orthorhombic Au<sub>2</sub>RhIr<sub>3</sub> in Cmmm, No. 65; ML-r2SCAN; smallest principal plasma frequency: 4.38 eV
monoclinic Re<sub>5</sub>Al<sub>3</sub> in P2<sub>1</sub>/c, No. 14; ML-r2SCAN; smallest principal plasma frequency: 2.14 eV
orthorhombic SrNiIn in Pnma, No. 62; ML-r2SCAN; smallest principal plasma frequency: 2.53 eV
rhombohedral GaBi<sub>4</sub> in R-3m, No. 166; ML-r²SCAN+rVV10; smallest principal plasma frequency: 6.65 eV
hexagonal AcIrSn in P-62m, No. 189; ML-r2SCAN; smallest principal plasma frequency: 2.38 eV
monoclinic Mg<sub>2</sub>ZnGa<sub>3</sub>Cu<sub>7</sub>Ag<sub>3</sub> in Pm, No. 6; ML-r2SCAN; smallest principal plasma frequency: 6.45 eV
tetragonal Ca<sub>2</sub>Pd<sub>4</sub>NiGa<sub>3</sub> in P-4m2, No. 115; ML-r2SCAN; smallest principal plasma frequency: 3.31 eV
Sr2Pd2GaSn3 in Cm; ML-r2SCAN; smallest principal plasma frequency: 3.64 eV
LaZn2Ga in Pmmn; ML-r2SCAN; smallest principal plasma frequency: 2.46 eV
orthorhombic TbZn<sub>4</sub>Ge<sub>2</sub> in Pnnm, No. 58; ML-r2SCAN; smallest principal plasma frequency: 2.57 eV
rhombohedral Zr<sub>2</sub>PdAl<sub>3</sub> in R-3m, No. 166; ML-r2SCAN; smallest principal plasma frequency: 3.22 eV
rhombohedral Pt<sub>4</sub>C<sub>2</sub>N in R-3m, No. 166; ML-r2SCAN; smallest principal plasma frequency: 3.91 eV